These calculated values have been blurred a little, so none is exact.

Estimated GB segregation free energy for Zr solute in Pt at 850 K (approximate r2SCAN meta-GGA): -0.36 eV.
With approximate r2SCAN meta-GGA, the GB segregation free energy for N in Ta at 600 K is -0.8 eV.
This section concerns Cl solute in Ti at 800 K, whose GB segregation free energy in approximate r2SCAN meta-GGA is about -0.3 eV.
In the case of Cl solute in Ni at 750 K, the GB segregation free energy from approximate r2SCAN meta-GGA is about -1.3 eV.
The approximate r2SCAN meta-GGA result for the GB segregation free energy of Se solute in Au at 850 K is about -0.7 eV.
Here the GB segregation free energy for Na solute in Pt at 550 K is given by approximate r2SCAN meta-GGA as about -0.19 eV.
With approximate r2SCAN meta-GGA, the GB segregation free energy for Tl solute in Al at 450 K is about -0.97 eV.
If approximate r2SCAN meta-GGA is used for N solute in Pd at 800 K, the resulting GB segregation free energy is -0.5 eV.
